Estimates, from a fitted model

For each compound: ML-estimated Debye temperature [kelvin]; ML-estimated compression modulus [gigapascals]; ML-estimated energy of formation [eV/atom]; ML-estimated highest optical phonon frequency [cm⁻¹]
NbH: 441, 175, -0.23, 1268
ZrNbMo: 292, 165, -0.11, 280
MgAsPd5: 291, 140, -0.52, 263
ZrC2: 640, 193, -0.48, 1119
Mn2C: 530, 177, -0.11, 607
Y0.57Sm0.43Os (P21, no. 4): 223, 133, -0.25, 250
SiHg2O4: 227, 87, -1.6, 960
ZnAgSO4F: 302, 67, -1.6, 1181
GaMnPt2: 231, 181, -0.61, 207
LaCoGa3: 286, 85, -0.57, 260
Li0.3Ta0.99Nb0.01S2: 258, 74, -1.3, 443
La5Pd0.25Ag0.75Pb3: 153, 48.7, -0.70, 148
ErMn2P2: 360, 94, -1.0, 370
ScFeSbO: 308, 89, -1.7, 501
KTm3SnS7 (P63, no. 173): 253, 55, -1.8, 377
Zr0.95Pt0.05C0.99: 670, 226, -1.0, 558